A machine-learned model estimated all of the following values to approximate the stated functional; they are not calculations or measurements. Some random noise has been added.

With ML-estimated DFT (r2SCAN), the segregation energy (negative when the best interface site is more stable than a site inside the semiconductor) for a single Ru interstitial in the interfacial region of Pt/Ge(100) (remark: an idealized interface) is about -2.0 eV.
The table lists the ML-estimated DFT (r2SCAN) segregation energy (negative when the best interface site is more stable than a site inside the semiconductor) for As substituting for Si at the boundary between Si(110) and a film of Mg (hcp) (remark: an idealized interface) as about -1.21 eV.
For P occupying one Si site in the interfacial region of Mo3Ge/Si(111) (remark: an idealized interface), we find the ML-estimated DFT (r2SCAN) dopant segregation energy (best interface site relative to the semiconductor interior, negative if the interface is preferred) to be -1.0 eV.
Estimated segregation energy (minimum dopant energy over interface sites minus its energy within the semiconductor) for an extra F atom between lattice sites where a-CaO meets Si(100) (remark: an idealized interface; a learned potential made the glass) (ML-estimated DFT (r2SCAN)): -1.4 eV.
We report the ML-estimated DFT (r2SCAN) segregation energy (minimum dopant energy over interface sites minus its energy within the semiconductor) for an interstitial S atom sitting between the RhSi film and the Si(110) surface (remark: an idealized interface) as about -1.4 eV.
For the dopant segregation energy of the Ta interstitial at the plane of contact between LaIr5 and Si(111) (remark: an idealized interface), ML-estimated DFT (r2SCAN) yields -2.5 eV.
We consider the Sc/Ge(111) interface with one W atom in an interstitial position (remark: an idealized interface), for which the ML-estimated DFT (r2SCAN) interfacial segregation energy is -3.09 eV.
For interstitial vanadium placed at the Sc (hcp)-on-Ge(111) interface (remark: an idealized interface), ML-estimated DFT (r2SCAN) gives the interfacial segregation energy as -2.5 eV.
Question: For the Ti_i defect in the interfacial region of TaS2 (relaxed from COD 9007815)/Si(100) (remark: an idealized interface), what is the dopant segregation energy in ML-estimated DFT (r2SCAN)? Answer: -3.5 eV.
At the ML-estimated DFT (r2SCAN) level, the segregation energy for the Pb/Si(110) interface with C substituting for Si (remark: an idealized interface) is -0.62 eV.
When the Hf interstitial at the boundary between Si(100) and a film of a-Y0.8Al0.2O1.5 (remark: an idealized interface; a learned potential made the glass) is treated with ML-estimated DFT (r2SCAN), the interfacial dopant segregation energy is -3.1 eV.
